compound; method; remark; density ρ [g/cc]
glassy Si–Mg–Al–O (18.2 at.% Si, 11.6 at.% Mg, 8.9 at.% Al and 61.3 at.% O); ML-r²SCAN+rVV10; a learned potential made the glass; 2.71
glassy Zn–Sn–Ga–O (16.8 at.% Zn, 16.4 at.% Sn, 6.8 at.% Ga and 59.9 at.% O); ML-r²SCAN+rVV10; a learned potential made the glass; 6.09
glassy TiGeSe (atomic ratio Ti:Ge:Se = 45:8:47); ML-r²SCAN+rVV10; a learned potential made the glass; 4.76
glassy Ta–Sr–K–O (19.3 at.% Ta, 13.5 at.% Sr, 3.6 at.% K and 63.6 at.% O); ML-r²SCAN+rVV10; a learned potential made the glass; 6.36
glassy Hf–La–Zr–Si–O–N (16.3 at.% Hf, 11.8 at.% La, 6.3 at.% Zr, 2.6 at.% Si, 52.9 at.% O and 10.1 at.% N); ML-r²SCAN+rVV10; a learned potential made the glass; 7.32
melt-quenched amorphous MoSi (atomic ratio Mo:Si = 71:29); ML-r2SCAN; a learned potential made the glass; 8.44
glassy Hf–La–Sc–Al–O–N (13.8 at.% Hf, 11.3 at.% La, 10.1 at.% Sc, 6.7 at.% Al, 34.9 at.% O and 23.2 at.% N); ML-r²SCAN+rVV10; a learned potential made the glass; 6.56
glassy Si–Sr–Y–O (28.4 at.% Si, 3.5 at.% Sr, 3.2 at.% Y and 65 at.% O); ML-r²SCAN+rVV10; a learned potential made the glass; 2.77